# Predictions of a model fitted to DFT

Task: estimate the ML-r2SCAN with HSE06 band edges result for the ZrZn<sub>2</sub>–AlGaN<sub>2</sub> (10-10) interface (remark: this method failed a lab check).
Answer: n-SBH 1.5 eV

Task: estimate the ML-r2SCAN with HSE06 band edges result for the YTe–AlN (0001) interface (remark: this method failed a lab check).
Answer: n-SBH 1.2 eV